Estimates for ideal, clean interfaces

At the ML-estimated r2SCAN+rVV10 level, a CoSn(202̄1) [P6/mmm]/Mo₂C(010) [Pbcn] junction shows a work of interfacial separation of 3.5 J m⁻². According to ML-estimated r2SCAN+rVV10, Sn(100) bonded to NiGe(111) (remark: this method has passed no lab check, and failed one on pairs that react) has a work of separation (WoS) of 1.35 J m⁻². At the ML-estimated r2SCAN+rVV10 level, a NbIr(101) [P4/mmm]/Ni₃P(101) [I4̄] junction shows a work of interfacial separation of 4.05 J m⁻². According to ML-estimated r2SCAN+rVV10, a MgAu(111) [Pm3̄m]/CoB(001) [Pnma] junction has a work of interfacial separation of 2.67 J m⁻². According to ML-estimated r2SCAN+rVV10, a Pd(111) [Fm3̄m]/YNi₂(111) [Fd3̄m] junction has a work of interfacial separation of 4.06 J m⁻². At the ML-estimated r2SCAN+rVV10 level, I4/mmm SrGa4(112) on Immm Ti3B4(001) shows a work of interfacial separation of 2.59 J m⁻². According to ML-estimated r2SCAN+rVV10, Al(001) bonded to SnO₂(110) (remark: this method failed a lab check: a work of adhesion's change between two substrates) has a work of separation (WoS) of 2.02 J m⁻². According to ML-estimated r2SCAN+rVV10, Pa-3 CoS2(100) on I-4 Cu2ZnSnS4(100) (remark: this method failed a lab check: work of separation) has a work of interfacial separation of 0.57 J m⁻².